ML-r2SCAN+SOC gives monoclinic CaSbO3 in P2_1/c, No. 14 a conduction spin splitting coefficient α of 0.000 eV Å. ML-r2SCAN+SOC predicts that rhombohedral CsNaGa2Br8 in R-3, No. 148 has a conduction spin splitting coefficient α of 0.000 eV Å. ML-r2SCAN+SOC gives rhombohedral SrPH in R3m, No. 160 a conduction spin splitting coefficient α of 0.077 eV Å. ML-r2SCAN+SOC gives trigonal Ba3As2S8 in P-3m1, No. 164 a conduction spin splitting coefficient α of 0.000 eV Å. ML-r2SCAN+SOC gives rhombohedral Cs2Pb(OH)6 in R-3, No. 148 a conduction spin splitting coefficient α of 0.000 eV Å. ML-r2SCAN+SOC predicts that triclinic Y7HfSi8O28 in P1, No. 1 has a conduction spin splitting coefficient α of 0.068 eV Å. ML-r2SCAN+SOC gives monoclinic SbAs2Br12F17 in Cc, No. 9 a conduction spin splitting coefficient α of 0.083 eV Å. ML-r2SCAN+SOC gives monoclinic KSbP4O12 in P2_1/c, No. 14 a conduction spin splitting coefficient α of 0.000 eV Å. ML-r2SCAN+SOC gives MgInF3 in C2/m a conduction spin splitting coefficient α of 0.000 eV Å. ML-r2SCAN+SOC gives rhombohedral LiPaCSe in R-3m, No. 166 a conduction spin splitting coefficient α of 0.000 eV Å. ML-r2SCAN+SOC gives C6H9ClN4O5 in P-1 a conduction spin splitting coefficient α of 0.000 eV Å. ML-r2SCAN+SOC gives orthorhombic NaHg2PO4 in I222, No. 23 a conduction spin splitting coefficient α of 0.143 eV Å. ML-r2SCAN+SOC predicts that orthorhombic Cs2LiInS2 in Ibam, No. 72 has a conduction spin splitting coefficient α of 0.000 eV Å. ML-r2SCAN+SOC gives tetragonal CsK3Rb2Rh2F12 in P4mm, No. 99 a conduction spin splitting coefficient α of 0.025 eV Å. ML-r2SCAN+SOC predicts that trigonal KAsTeO6 in P312, No. 149 has a conduction spin splitting coefficient α of 0.057 eV Å. ML-r2SCAN+SOC predicts that monoclinic HfP2O7 in P2_1/c, No. 14 has a conduction spin splitting coefficient α of 0.000 eV Å. ML-r2SCAN+SOC gives monoclinic La3AsO5Cl2 in Cc, No. 9 a conduction spin splitting coefficient α of 0.069 eV Å. ML-r2SCAN+SOC predicts that monoclinic MgZn2GeBrCl9 in C2/m, No. 12 has a conduction spin splitting coefficient α of 0.000 eV Å. ML-r2SCAN+SOC predicts that B4H5N3O in P-1 has a conduction spin splitting coefficient α of 0.000 eV Å. ML-r2SCAN+SOC gives KAl6Ag3Se9I4 in Cm a conduction spin splitting coefficient α of 0.084 eV Å. ML-r2SCAN+SOC gives hexagonal AlS in P6_3/mmc, No. 194 a conduction spin splitting coefficient α of 0.000 eV Å. ML-r2SCAN+SOC gives Be3GeS4 in Pmn21 a conduction spin splitting coefficient α of 0.075 eV Å. ML-r2SCAN+SOC predicts that monoclinic C12H12N4 in P2_1/c, No. 14 has a conduction spin splitting coefficient α of 0.000 eV Å. ML-r2SCAN+SOC gives orthorhombic BaLuF5 in P2_12_12_1, No. 19 a conduction spin splitting coefficient α of 0.073 eV Å. ML-r2SCAN+SOC gives ZnSb2O4 in P42/mbc a conduction spin splitting coefficient α of 0.000 eV Å. ML-r2SCAN+SOC gives tetragonal FeAgSnI4Br2 in I-4, No. 82 a conduction spin splitting coefficient α of 0.182 eV Å. ML-r2SCAN+SOC gives monoclinic KLi14BiO13 in P2_1, No. 4 a conduction spin splitting coefficient α of 0.080 eV Å. ML-r2SCAN+SOC gives Zn2InAlS5 in C2/m a conduction spin splitting coefficient α of 0.000 eV Å. ML-r2SCAN+SOC gives monoclinic SnCl2 in C2/m, No. 12 a conduction spin splitting coefficient α of 0.000 eV Å. ML-r2SCAN+SOC gives tetragonal TbCdSbO in P4/nmm, No. 129 a conduction spin splitting coefficient α of 0.000 eV Å. ML-r2SCAN+SOC gives SrGe5Se6 in C2/m a conduction spin splitting coefficient α of 0.000 eV Å. ML-r2SCAN+SOC gives LiAgTb2S4 in C2/m a conduction spin splitting coefficient α of 0.000 eV Å.